Machine-learning estimates, not calculations

crystal; symmetry; case; functional; remark; result
β-Ga2O3; -; Si substitutional on O next to a Sn substitutional on Ga (SiO–SnGa); ML-estimated hybrid DFT (HSE06); shallow levels aren't counted; ε(+1/0) − E_v 3.06 eV
4H-SiC; -; S substitutional on C next to a Sn substitutional on Si (SC–SnSi); ML-hybrid DFT (HSE06); shallow levels aren't counted; ε(+2/+1) − E_v 2.49 eV
cubic Cu2O; Pn-3m; As substitutional on O next to the H interstitial (As_O–H_i); surrogate hybrid DFT (HSE06); shallow levels aren't counted; ε(0/-1) − E_v 1.77 eV
zincblende GaAs; -; F interstitial next to the F interstitial (F_i–F_i); ML-estimated hybrid DFT (HSE06); shallow levels aren't counted; ε(0/-2) − E_v 0.77 eV
quartz (SiO2); P3_221; B substitutional on Si next to antisite O on the Si sublattice (BSi–OSi); ML-hybrid DFT (HSE06); shallow levels aren't counted; ε(0/-1) − E_v 3.36 eV
beta-Si3N4; -; C substitutional on Si next to an I substitutional on N (CSi–IN); ML-predicted hybrid DFT (HSE06); shallow levels aren't counted; ε(+1/0) − E_v 2.6 eV
monoclinic InGaZnO4; P2/m; Si substitutional on In next to the F interstitial (Si_In–F_i), alloy in an ordered configuration; ML-predicted hybrid DFT (HSE06); shallow levels aren't counted; ε(+2/+1) − E_v 0.17 eV
alpha-Al2O3; -; Ti substitutional on Al next to the Cr interstitial (Ti_Al–Cr_i); ML-hybrid DFT (HSE06); shallow levels aren't counted; ε(+1/0) − E_v 4.99 eV